According to ML-r²SCAN, VSr3NaO6 [R-3c, rhombohedral] has an ionic contribution to the dielectric constant of 21. At the ML-r²SCAN level, ScYGeO5 [C2/c, monoclinic] shows an ionic contribution to the dielectric constant of 14. According to ML-r²SCAN and r²SCAN+rVV10, BiOF [Pnma, orthorhombic] has an ionic contribution to the dielectric constant of 48. At the ML-r²SCAN and r²SCAN+rVV10 level, SrAs2Se4 [P1, triclinic] shows an ionic contribution to the dielectric constant of 8. At the ML-r²SCAN level, Ca2B6O11 [P4bm] shows an ionic contribution to the dielectric constant of 5. According to ML-r²SCAN, InScZn3O6 [R3m, rhombohedral] has an ionic contribution to the dielectric constant of 7. According to ML-r²SCAN, SrSi2B2O8 [Pnma] has an ionic contribution to the dielectric constant of 4.2. According to ML-r²SCAN+U and HSE06, Ni2MgO4 [P2/c, monoclinic] has an ionic contribution to the dielectric constant of 4.4. According to ML-r²SCAN and r²SCAN+rVV10, CdCl2 [P3m1, trigonal] has an ionic contribution to the dielectric constant of 3.4. According to ML-r²SCAN, La7Sc7In14TeS14O16 [C2/c] has an ionic contribution to the dielectric constant of 21. At the ML-r²SCAN level, BaSi6B8 [Imm2, orthorhombic] shows an ionic contribution to the dielectric constant of 2.3. At the ML-r²SCAN+U and HSE06 level, MnCsF3 [P6_3/mmc, hexagonal] shows an ionic contribution to the dielectric constant of 5. At the ML-r²SCAN level, Pb3Ti6SrO16 [C2/m, monoclinic] shows an ionic contribution to the dielectric constant of 63. At the ML-r²SCAN level, GdNd2O3N [I4mm, tetragonal] shows an ionic contribution to the dielectric constant of 25. According to ML-r²SCAN and HSE06, Sn2Ba5Ge3S5O30 [Pc, monoclinic] has an ionic contribution to the dielectric constant of 6. According to ML-r²SCAN, HfLi4S4 [Pnma, orthorhombic] has an ionic contribution to the dielectric constant of 4.0. According to ML-r²SCAN+U and HSE06, Cr(BF4)F [C2/c] has an ionic contribution to the dielectric constant of 1.9. At the ML-r²SCAN level, BaSbS2Br [C2/m, monoclinic] shows an ionic contribution to the dielectric constant of 21. According to ML-r²SCAN, AlLaBaS4 [P2_1/m, monoclinic] has an ionic contribution to the dielectric constant of 12. According to ML-r²SCAN+U+rVV10 and HSE06, C10H6CuN4FeS4 [P4_2/mmc, tetragonal] has an ionic contribution to the dielectric constant of 1.0. According to ML-r²SCAN and r²SCAN+rVV10, CuSbS3 [R-3, rhombohedral] has an ionic contribution to the dielectric constant of 4.3. According to ML-r²SCAN, IrCa4O6 [R-3c, rhombohedral] has an ionic contribution to the dielectric constant of 12. According to ML-r²SCAN, Cs4NaSnWO3F9 [R3m] has an ionic contribution to the dielectric constant of 4.4. According to ML-r²SCAN, PdLaKO3 [C2/m, monoclinic] has an ionic contribution to the dielectric constant of 9. At the ML-r²SCAN level, InAsC2O8 [R-3, rhombohedral] shows an ionic contribution to the dielectric constant of 15. According to ML-r²SCAN+rVV10 and HSE06, YCsGeS4 [P2_1, monoclinic] has an ionic contribution to the dielectric constant of 5. At the ML-r²SCAN level, K2Ba3Li14Hf3Br6O32 [P1] shows an ionic contribution to the dielectric constant of 10. At the ML-r²SCAN level, CaGe2B2O8 [Pnma] shows an ionic contribution to the dielectric constant of 5. According to ML-r²SCAN and r²SCAN+rVV10, In4CdZnS8 [P-1, triclinic] has an ionic contribution to the dielectric constant of 5. At the ML-r²SCAN level, Ti2Ca3O7 [Fmm2, orthorhombic] shows an ionic contribution to the dielectric constant of 68. According to ML-r²SCAN, orthorhombic LuLaO3 has an ionic contribution to the dielectric constant of 28. At the ML-r²SCAN level, FeSrRaH6 [Fm-3m, cubic] shows an ionic contribution to the dielectric constant of 7.